{"formula": "NbMoInO6", "sg": "P-31c", "xc": "ML-DFT (r2SCAN)", "Curie–Weiss θ [K]": 14}
{"formula": "Ge3W9Au2", "sg": "Cm", "xc": "ML-DFT (r2SCAN)", "C12 [GPa]": 165}